1. monoclinic In1 La2 O6 Sc1 in P2_1/c, #14, at 300 K: ML-DFT-r2SCAN isotopically pure lattice thermal conductivity 4.0 W/(m K)
2. orthorhombic Be3 Rb2 Se4 in Ibam, #72: ML-DFT-r2SCAN mean lattice thermal conductivity with one isotope of each element at 300 K by the Boltzmann equation in r2SCAN 2.19 W/(m K)